Estimates for ideal, clean interfaces

ML-r2SCAN+rVV10 predicts that cubic TiRu(111) on trigonal NiTe2(0001) has a work of separation of 2.6 J/m².
ML-r2SCAN+rVV10 gives I-42d CdSnP2(110) on Fm-3m TbN(100) a work of separation of 0.9 J/m².
ML-r2SCAN+rVV10 gives bcc Ta(100) on FeB-type ZrGe(110) a work of separation of 3.5 J/m².
ML-r2SCAN+rVV10 gives rhombohedral HgIn(10-14) on B2 ErMg(100) a work of separation of 2.6 J/m².
ML-r2SCAN+rVV10 predicts that β-WP2(010) on cubic RbCl(100) (remark: this method failed a lab check: work of separation) has a work of separation of 0.2 J/m².
ML-r2SCAN+rVV10 gives β′-TaRu(101) on cubic TaC(100) a work of separation of 3.4 J/m².
ML-r2SCAN+rVV10 predicts that the wolframite-type InTaO4(−111)–CuPd(110) interface (remark: this method failed a lab check: a work of adhesion's change between two substrates) has a work of separation of 1.3 J/m².
ML-r2SCAN+rVV10 predicts that tetragonal CuAu(110) on AlB2-type YSi2(10-11) has a work of separation of 2.5 J/m².
ML-r2SCAN+rVV10 predicts that α-Ga(111) on monoclinic CuAl(11-2) has a work of separation of 2.3 J/m².
ML-r2SCAN+rVV10 predicts that P63/mcm Hf5Al3N(10-10) on F-43m CdS(100) (remark: this method failed a lab check: work of separation) has a work of separation of 2.3 J/m².
ML-r2SCAN+rVV10 gives cubic LaMg(110) on tetragonal Si3Ge(110) [diamond structure (100)] (remark: this method failed a lab check: work of separation) a work of separation of 2.7 J/m².
ML-r2SCAN+rVV10 gives Cmcm HfSi2(010) on P6/mmm TaB2(0001) a work of separation of 5 J/m².
ML-r2SCAN+rVV10 predicts that fcc Cu(111) on orthorhombic Gd3NbO7(111) (remark: this method failed a lab check: work of separation) has a work of separation of 1.1 J/m².
ML-r2SCAN+rVV10 predicts that fcc Th(111) on β-YSF(0001) (remark: this method failed a lab check: work of separation) has a work of separation of 1 J/m².
ML-r2SCAN+rVV10 gives tetragonal HfH2(101) on tetragonal ZnGa2Te4(001) (remark: this method failed a lab check: work of separation) a work of separation of 1.2 J/m².
ML-r2SCAN+rVV10 predicts that L12 ThRh3(110) on cubic BAs(110) (remark: this method failed a lab check: work of separation) has a work of separation of 3.2 J/m².